We used a machine-learned model to estimate what the named method would give for every value below; these are not calculations or measurements. Some random noise has been added.

According to ML-HSE06 hybrid DFT, the binding energy of the complex (positive if bound) for neutral pair from neutral constituents for the Cd_Si–In_Si pair in silicon-I equals 0.5 eV.
Applied to the N2Sn2V complex in silicon (Si), ML-HSE06 hybrid DFT gives the vacancy-dopant cluster binding energy (amount by which the neutral cluster lies below all its isolated neutral parts) as about 6.56 eV.
The pair binding energy for neutral pair from neutral constituents (positive = bound) obtained with ML-HSE06 hybrid DFT for As on O's site next to interstitial Cl in ZrSiO4 (I41/amd) is 3.2 eV.
Within ML-HSE06 hybrid DFT, the E$_{bind}$ (positive = bound) for neutral pair from neutral constituents for the Zr$_\text{i}$–H$_\text{i}$ center in C-type O$_{3}$Y$_{2}$ comes to 2.60 eV.
Modelling a single Al2BV defect in α-Ge with ML-HSE06 hybrid DFT, one finds that the total neutral-cluster binding energy is 0.8 eV.
Within the ML-r2SCAN meta-GGA approximation, the dopant segregation energy (best interface site relative to the semiconductor interior, negative if the interface is preferred) for silicon on a host lattice site where TiSi₂ (C54) meets Ge (111) (remark: an idealized interface) takes the value about -0.1 eV.
The ML-r2SCAN meta-GGA relaxed interfacial work of separation for the TiAl (101)/Ti₂N (101) stack with 0.62 ML of chromium between the layers (remark: not checked against measurements) is 4.0 J/m^2.
As for a cluster of two C substituted next to a vacancy in diamond cubic Si (Fd-3m) with an interstitial tantalum atom attached, the neutral-interstitial binding energy with ML-HSE06 hybrid DFT comes out at 4.88 eV.
For reference, the ML-r2SCAN meta-GGA segregation energy (dopant energy at the best interface site minus that inside the semiconductor) for one boron atom in an interstitial position at the interface that Ge (110) forms with Ir₂Si (remark: an idealized interface) is about -3.1 eV.
What does ML-HSE06 hybrid DFT give for the complex binding energy (sum of the two neutral formation energies minus that of the neutral pair) of ruthenium on the W sublattice in the first coordination shell of a single manganese adatom in 1L WS₂? 3.02 eV.
Density functional theory with ML-HSE06 hybrid DFT puts the binding energy (positive if they attract) (between neutral defects) for Cu at an interstitial site next to Ti replacing Si in zinc blende silicon carbide at about 1.1 eV.
Based on ML-HSE06 hybrid DFT, the pairing energy for neutral defects (positive if bound) for a vacancy of O next to B on Hf's site in HfO2 (Pca21) is estimated at 3.42 eV.
ML-HSE06 hybrid DFT | the Se_N-Te_N complex in alpha-gallium mononitride | pair binding energy for neutral defects (> 0 is attractive) | -0.03 eV
